Estimated by a model fitted to DFT

P4/nmm PrOI(001) on Pm-3m BaZrO3(100) by ML-estimated r²SCAN+rVV10 => work per unit area to separate the interface into two free surfaces 0.4 J m-2
Ru(0001) on PtSi(111) (MnP structure) by ML-estimated r²SCAN+rVV10 (remark: this method has passed no lab check, and failed one on pairs that react) => reversible work per unit area to separate the interface into two free surfaces 3.8 J m-2
TiRe(110)/In₄Te₃(010) stack by ML-estimated r²SCAN+rVV10 (remark: this method failed a lab check: work of separation) => work per unit area to separate the interface into two free surfaces 1.5 J m-2
TaB₂(0001)/InS(010) stack by ML-estimated r²SCAN+rVV10 (remark: this method failed a lab check: work of separation) => work per unit area to separate the interface into two free surfaces 3.4 J m-2
RbTmS₂(0001)/TlErS₂(0001) stack by ML-estimated r²SCAN+rVV10 => work per unit area to separate the interface into two free surfaces 0.8 J m-2
ThSe(100)/YB₄(100) stack by ML-estimated r²SCAN+rVV10 => work per unit area to separate the interface into two free surfaces 1.9 J m-2
Pm-3m VTc(110) on I41/amd ThCl4(100) by ML-estimated r²SCAN+rVV10 (remark: this method failed a lab check: work of separation) => work per unit area to separate the interface into two free surfaces 0.5 J m-2
CoPt(101)/KCl(100) stack by ML-estimated r²SCAN+rVV10 (remark: this method failed a lab check: work of separation) => work per unit area to separate the interface into two free surfaces 0.4 J m-2
P4/mmm FePt(001) on Pnma Ir2Si(001) by ML-estimated r²SCAN+rVV10 => work per unit area to separate the interface into two free surfaces 4.3 J m-2
Nb₂AlC(0001)/Hf₅Ge₃(10-10) stack by ML-estimated r²SCAN+rVV10 => work per unit area to separate the interface into two free surfaces 4.4 J m-2
WN(10-12)/YPt₃(100) stack by ML-estimated r²SCAN+rVV10 => work per unit area to separate the interface into two free surfaces 5.3 J m-2
AuSn(0001)/TaO₂(100) stack by ML-estimated r²SCAN+rVV10 => work per unit area to separate the interface into two free surfaces 0.9 J m-2
VTc(110)/TaN(10-10) (P-62m) stack by ML-estimated r²SCAN+rVV10 => work per unit area to separate the interface into two free surfaces 4.6 J m-2
CaPtO₃(110)/Cs₂PtCl₆(110) stack by ML-estimated r²SCAN+rVV10 => work per unit area to separate the interface into two free surfaces 0.8 J m-2
TaB₂(0001)/Pt₂Si(100) stack by ML-estimated r²SCAN+rVV10 => work per unit area to separate the interface into two free surfaces 4.6 J m-2
Fm-3m Pb(111) on P4/mcc NbTe4(111) by ML-estimated r²SCAN+rVV10 => work per unit area to separate the interface into two free surfaces 0.7 J m-2
YH₂(110)/K₂SnCl₆(110) stack by ML-estimated r²SCAN+rVV10 (remark: this method failed a lab check: work of separation) => work per unit area to separate the interface into two free surfaces 1.6 J m-2
Pnma NiGe(101) on Pm-3m MgAg(100) by ML-estimated r²SCAN+rVV10 => work per unit area to separate the interface into two free surfaces 2.3 J m-2
TaN(11-20) (P-6m2)/CuSe₂(010) stack by ML-estimated r²SCAN+rVV10 => work per unit area to separate the interface into two free surfaces 2.6 J m-2
Ba₂In₂O₅(100)/RbN₃(001) stack by ML-estimated r²SCAN+rVV10 => work per unit area to separate the interface into two free surfaces 1.3 J m-2
Pm-3m TbZn(100) on Pm-3m NdCd(111) by ML-estimated r²SCAN+rVV10 => work per unit area to separate the interface into two free surfaces 2.5 J m-2
LiPb(11-20)/CuAlS₂(101) stack by ML-estimated r²SCAN+rVV10 (remark: this method failed a lab check: work of separation) => work per unit area to separate the interface into two free surfaces 0.8 J m-2
TlErS₂(0001)/BAs(111)B stack by ML-estimated r²SCAN+rVV10 => work per unit area to separate the interface into two free surfaces 0.3 J m-2
PdHg(111)/Ca₂Sn(100) stack by ML-estimated r²SCAN+rVV10 (remark: this method failed a lab check: work of separation) => work per unit area to separate the interface into two free surfaces 2.2 J m-2
I4/mcm Zr2Ni(101) on P63/mcm Y5Ge3(10-10) by ML-estimated r²SCAN+rVV10 => work per unit area to separate the interface into two free surfaces 3.1 J m-2
Fm-3m CoSi2(110) on Pm-3n Nb3Pt(100) by ML-estimated r²SCAN+rVV10 => work per unit area to separate the interface into two free surfaces 4.3 J m-2
C2/m MgV2O6(001) on I41/a BaAu2O4(110) by ML-estimated r²SCAN+rVV10 => work per unit area to separate the interface into two free surfaces 0.8 J m-2
NbIr(100)/Al(111) stack by ML-estimated r²SCAN+rVV10 => work per unit area to separate the interface into two free surfaces 4.7 J m-2
SrHg(110)/PdGa(110) stack by ML-estimated r²SCAN+rVV10 => work per unit area to separate the interface into two free surfaces 2.1 J m-2
R-3m B(11-20) on Pmc21 ScAlN2(110) [wurtzite (10-10)] by ML-estimated r²SCAN+rVV10 => work per unit area to separate the interface into two free surfaces 4 J m-2
SrRuO₃(010)/AlInN₂(100) [wurtzite (11-20)] stack by ML-estimated r²SCAN+rVV10 (remark: this method failed a lab check: work of separation) => work per unit area to separate the interface into two free surfaces 3.4 J m-2
SrCO₃(101)/Ge₂Sb₂Te₅(0001) stack by ML-estimated r²SCAN+rVV10 => work per unit area to separate the interface into two free surfaces 0.2 J m-2